Estimated by a model fitted to DFT

When the Al_In-Mn_In pair in bixbyite In2O3 is calculated with ML-predicted HSE06, the neutral complex dissociation energy is 0.01 eV.
We ran surrogate HSE06 on a complex of Sc in place of one Ge atom and a vacancy on the Ge site in quartz-type GeO2 and found that its binding energy of the pair in charge state -1 is 1.62 eV.
When the C_O-Cl_O pair in bixbyite Y2O3 is calculated with ML-estimated HSE06, the binding energy (positive if they attract) (C_O(+6) + Cl_O(+1) → C_O–Cl_O(+7)) is -1.09 eV.
When the Se_P-K_i pair in zinc-blende GaP is calculated with estimated HSE06, the binding energy in the neutral charge state is -0.13 eV.
When Sb on Sn's site next to interstitial Co in rutile SnO2 (P42/mnm) is calculated with ML-HSE06, the pair binding energy for a Fermi level at mid-gap is -0.88 eV.
When S on O's site next to Zn on Sr's site in tetragonal SrTiO3 is calculated with estimated HSE06, the complex binding energy with E_F at the host's own trapped hole's level is 1.22 eV.
When a complex of an As atom occupying an O site and Nb at a Ti site in rutile TiO2 is calculated with estimated HSE06, the reaction energy gain for As_O(+5) + Nb_Ti(+1) → As_O–Nb_Ti(+6) is -0.03 eV.
When a vacancy of O next to interstitial K in α-quartz SiO2 (P3221) is calculated with ML-HSE06, the binding energy, neutral complex from neutral partners is 1.57 eV.
We ran ML-estimated HSE06 on the Be_Zr-C_O pair in HfZrO4 (Pc) (an ordered alloy) and found that its complex binding energy, Be_Zr(-2) + C_O(+6) → Be_Zr–C_O(+4) is 4.8 eV.
When Be on Ge's site next to Bi on Ge's site in germanium is calculated with ML-estimated HSE06, the equilibrium binding energy at mid-gap is 0.83 eV.
We ran surrogate HSE06 on a Zr atom occupying a Ga site next to a Cu interstitial in β-Ga2O3 and found that its fixed-charge binding energy (q = +3) is -0.74 eV.
We ran ML-estimated HSE06 on substitutional Ga on the O sublattice paired with Zr on the Cu site in cuprite Cu2O and found that its binding energy at E_F = mid-gap is 1.12 eV.